- ordered Mg0.5Zn0.5SiAs1.5P0.5 (C2): ML-DFT-r2SCAN electronic dielectric constant 9.5
- TcFe3Si4 (P-3m1), (10-12)-oriented surface: ML-DFT-r2SCAN electron work function 4.69 eV
- film of In3Ni on a-Al2O3, interfacial oxygen 2 nm⁻²: ML-DFT-r2SCAN (remark: a learned potential made the glass; this method failed a lab check) gate electrode EWF 4.51 eV
- rhombohedral RbDyS2(0001)/monoclinic bismuth vanadate (010) stack: ML-r2SCAN+rVV10 (remark: this method failed a lab check) interfacial work of separation 0.36 J m-2
- Zn2GaRe2GeN7 (P-3), antisite Zn on the N sublattice: ML-DFT-HSE06 (remark: further charges may be stable) trap level E_t − E_v (-1/0) 1.13 eV
- MgCl2·2H2O (C2/m): ML-r2SCAN+rVV10 hole effective mass m_p* 2.22 m₀
- La5InS9 (P-1), F atom occupying a S lattice site: ML-r2SCAN with HSE06 band edges (remark: further charges may be stable) trap level E_t − E_v (-1/0) 2.36 eV
- film of Pt3Mo on a-Al2O3: ML-DFT-r2SCAN (remark: a learned potential made the glass; this method failed a lab check) gate electrode EWF 5.03 eV